Predictions of a model fitted to DFT for possibly hypothetical materials.

## monoclinic Na2(SeH)Cl [P2_1/m, no. 11]
ML-r²SCAN+SOC results
conduction spin splitting coefficient α: 0.0000 eV Å

## monoclinic K8Sc3Tl4InCl24 [Cm, no. 8]
ML-r²SCAN+SOC results
conduction spin splitting coefficient α: 0.1324 eV Å